{"formula": "CuSn2BiO6", "sg": "P21/c, No. 14", "case": "(001)-oriented surface, from the bulk band edges", "xc": "ML-r2SCAN meta-GGA", "conduction band minimum below the vacuum level [eV]": 3.45}
{"formula": "As18Mo2O51", "sg": "C2/m, No. 12", "xc": "ML-DFT (PBEsol)", "crystal density [g/cc]": 5.05}
{"formula": "Ba9CaGa2O23", "sg": "Pnma, No. 62", "xc": "ML-r2SCAN meta-GGA", "α_e": 5.3}
{"formula": "LaYS2", "sg": "P4/mmm, No. 123", "xc": "ML-r2SCAN meta-GGA", "quasi-static Q_LSPR (−ε_1/ε_2) at 633 nm": 2.26}